Machine-learning estimates, not calculations

ML-estimated HSE06 gives the +1 state of Sc_i in ZnSe in F-43m (zinc-blende) a migration energy of 1.15 eV.
estimated r2SCAN gives Pt_i(0) in YF3 (orthorhombic) an activation energy for migration of 1.1 eV.
ML-r2SCAN gives mobile interstitial Y carrying total charge +3 in Ga2O3 in C2/m (β-phase) a hopping barrier for long-range diffusion of 0.92 eV.
surrogate r2SCAN predicts that Pd in interstitial configuration carrying total charge +1 in CdTe in F-43m (zinc-blende) has a hopping barrier for long-range diffusion of 0.31 eV.